Neural-network predictions for known or invented materials (not simulated directly):

With ML-r2SCAN, quasi-harmonic to first order, we obtain for rhombohedral Sc3Mn4Nb4Ge7 (R-3m, #166) an αV/3 at 300 K (r2SCAN) of 10 ppm/°C.

With ML-r2SCAN, quasi-harmonic to first order, we obtain for monoclinic CeAl2GeO7 (C2/c, #15) an αV/3 at 300 K (r2SCAN) of 5 ppm/°C.

Calculations on orthorhombic Hf3Mg6Sc8CoAu (Imm2, #44) with ML-r2SCAN, quasi-harmonic to first order yield an αV/3 at 300 K (r2SCAN) of 12 ppm/°C.

With ML-r2SCAN, quasi-harmonic to first order, we obtain for ScNb26C27 (P-3m1) an αV/3 at 300 K (r2SCAN) of 7 ppm/°C.

Calculations on cubic PdInSb (F-43m, #216) with ML-r2SCAN, quasi-harmonic to first order yield an αV/3 at 300 K (r2SCAN) of 15 ppm/°C.

Calculations on Al3In2Ga3Sb8 (Cc) with ML-r²SCAN yield a direction-averaged coefficient of linear thermal expansion (CLTE) at 300 K of 6 ppm/°C.

With ML-r²SCAN, we obtain for hexagonal Bi2Pt3O9 (P63/m, #176) a direction-averaged coefficient of linear thermal expansion (CLTE) at 300 K of 5 ppm/°C.

Calculations on tetragonal NaAlSi (P4/nmm, #129) with ML-r2SCAN, quasi-harmonic to first order yield an αV/3 at 300 K (r2SCAN) of 20 ppm/°C.

With ML-r²SCAN, we obtain for monoclinic VCoRh (Cm, #8) a direction-averaged coefficient of linear thermal expansion (CLTE) at 300 K of 9 ppm/°C.

Calculations on monoclinic scandium digermanate (Sc2Ge2O7) (C2/m, #12) with ML-r2SCAN, quasi-harmonic to first order yield an αV/3 at 300 K (r2SCAN) of 2 ppm/°C.

With ML-r2SCAN, quasi-harmonic to first order, we obtain for Ir3Os2 (I4/mmm) an αV/3 at 300 K (r2SCAN) of 6 ppm/°C.

With ML-r2SCAN, quasi-harmonic to first order, we obtain for orthorhombic CaNiGa3 (Cmcm, #63) an αV/3 at 300 K (r2SCAN) of 15 ppm/°C.

With ML-r2SCAN, quasi-harmonic to first order, we obtain for PdSbO4 (Cmmm) an αV/3 at 300 K (r2SCAN) of 6 ppm/°C.

With ML-r2SCAN, quasi-harmonic to first order, we obtain for ThGeTe4 (Cmc21) an αV/3 at 300 K (r2SCAN) of 13 ppm/°C.

Calculations on Sr2HfO4 (I4/mmm) with ML-r2SCAN, quasi-harmonic to first order yield an αV/3 at 300 K (r2SCAN) of 10 ppm/°C.

With ML-r²SCAN, we obtain for NaLa2Ga4C (Imm2) a direction-averaged coefficient of linear thermal expansion (CLTE) at 300 K of 14 ppm/°C.